Machine-learning estimates, not calculations

Task: estimate the surrogate r2SCAN+rVV10 result for orthorhombic YSi(111)/B2 HoRh(110).
Answer: work of separation 2.55 J/m²

Task: estimate the surrogate r2SCAN+rVV10 result for CsCl-type TmTl(100)/monoclinic BiVO4(010) (remark: this method failed a lab check: work of separation).
Answer: work of separation 3.49 J/m²

Task: estimate the surrogate r2SCAN+rVV10 result for cubic Cu3TaSe4(100)/tetragonal Ba2OTe(001).
Answer: work of separation 0.72 J/m²

Q: What does surrogate r2SCAN+rVV10 give for C2/m TaAs2(10-1) on I4/mcm TiSb2(101)?
A: The work of separation is 1.62 J/m².

Q: What does surrogate r2SCAN+rVV10 give for Pm-3m CsCl(110) on P-3m1 SrMg2Bi2(0001)?
A: The work of separation is 0.49 J/m².

Task: estimate the surrogate r2SCAN+rVV10 result for α-Ga(111)/hexagonal AuSn(10-10).
Answer: work of separation 1.38 J/m²

Q: What does surrogate r2SCAN+rVV10 give for P63/mmc AlTi4N3(0001) on I-42m Cu2CdSnTe4(101) (remark: this method failed a lab check: work of separation)?
A: The work of separation is 3.06 J/m².

Q: What does surrogate r2SCAN+rVV10 give for P-3m1 Ba3MgNb2O9(10-12) on P63mc InN(11-20)?
A: The work of separation is 0.92 J/m².

Task: estimate the surrogate r2SCAN+rVV10 result for hexagonal LiPd(10-11)/tetragonal NbP(103).
Answer: work of separation 2.43 J/m²

Task: estimate the surrogate r2SCAN+rVV10 result for rhombohedral NiCl2(0001)/tetragonal CsAgO(101).
Answer: work of separation 0.19 J/m²

Task: estimate the surrogate r2SCAN+rVV10 result for tetragonal Nb3Si2(110)/cubic Ta3Al2C(110).
Answer: work of separation 5.42 J/m²

Task: estimate the surrogate r2SCAN+rVV10 result for B2 VTc(110)/tetragonal PbTiO3(100) (remark: this method failed a lab check: work of separation).
Answer: work of separation 2.37 J/m²

Task: estimate the surrogate r2SCAN+rVV10 result for monoclinic CuAl(11-2)/hexagonal NbB2(10-11).
Answer: work of separation 2.72 J/m²

Q: What does surrogate r2SCAN+rVV10 give for CaCu5-type ThIr5(11-21)/tetragonal TiAl(101)?
A: The work of separation is 4.99 J/m².

Task: estimate the surrogate r2SCAN+rVV10 result for Fm-3m ZrC(100) on I4/m Ti5Te4(100).
Answer: work of separation 0.63 J/m²

Task: estimate the surrogate r2SCAN+rVV10 result for cubic ScAl3(110)/cubic BAs(110) (remark: this method failed a lab check: work of separation).
Answer: work of separation 1.99 J/m²

Q: What does surrogate r2SCAN+rVV10 give for I41md NbP(103) on P63/mmc CuS(0001)?
A: The work of separation is 1.5 J/m².

Task: estimate the surrogate r2SCAN+rVV10 result for R-3m AgScO2(01-12) on Pnma Sr3SiO(010).
Answer: work of separation 1.18 J/m²

Task: estimate the surrogate r2SCAN+rVV10 result for hexagonal WC(11-20)/rhombohedral B13C2(01-12).
Answer: work of separation 5.32 J/m²

Task: estimate the surrogate r2SCAN+rVV10 result for γ′-Cu3Al(001)/tetragonal Sm2O2Te(102) (remark: this method failed a lab check: work of separation).
Answer: work of separation 1.23 J/m²

Q: What does surrogate r2SCAN+rVV10 give for P42/mnm TiO2(100) on Fm-3m CdF2(110)?
A: The work of separation is 1.05 J/m².

Q: What does surrogate r2SCAN+rVV10 give for α2-Ti3Al(0001)/cubic YH2(111)?
A: The work of separation is 2.31 J/m².

Q: What does surrogate r2SCAN+rVV10 give for TiSi2-type RuAl2(001)/tetragonal Pr2O2Te(103)?
A: The work of separation is 1.25 J/m².

Q: What does surrogate r2SCAN+rVV10 give for I41/amd NbBO4(100) on Immm Rb2PtS2(011)?
A: The work of separation is 0.54 J/m².

Task: estimate the surrogate r2SCAN+rVV10 result for L12 ScRh3(100)/cubic Cu3TaS4(100) (remark: this method failed a lab check: work of separation).
Answer: work of separation 1.89 J/m²

Q: What does surrogate r2SCAN+rVV10 give for orthorhombic CrB(010)/cubic ZrN(100)?
A: The work of separation is 2.95 J/m².

Q: What does surrogate r2SCAN+rVV10 give for R-3m Ca2AsI(10-11) on R-3m Ca2PI(0001)?
A: The work of separation is 0.34 J/m².

Task: estimate the surrogate r2SCAN+rVV10 result for MoSi2-type TaNi2(112)/tetragonal Pd4S(110).
Answer: work of separation 4.9 J/m²

Task: estimate the surrogate r2SCAN+rVV10 result for TaN(11-20) (P-62m)/bcc K(110).
Answer: work of separation 1.24 J/m²

Q: What does surrogate r2SCAN+rVV10 give for A15 Nb3Au(110)/cubic Ir(111)?
A: The work of separation is 5.87 J/m².

Task: estimate the surrogate r2SCAN+rVV10 result for C40 NbGe2(10-10)/orthorhombic SrCO3(101) (remark: this method failed a lab check: work of separation).
Answer: work of separation 0.83 J/m²

Q: What does surrogate r2SCAN+rVV10 give for a Mo(110) coating on WSi2(110) (remark: this method has passed no lab check, and failed one on pairs that react)?
A: The work of separation is 4.9 J/m².